At the ML-HSE06 on a learned potential's paths level, O migration by the vacancy mechanism in TlV3O9 (space group C2/c) (charge: -2, path: the easiest) shows an E_mig of 0.7 eV. At the ML-r²SCAN+U on a learned potential's paths level, V_O migration in Cu2SiO4 (space group P2/c) (ion charge: -2, path: the easiest) shows an E_mig of 1.0 eV.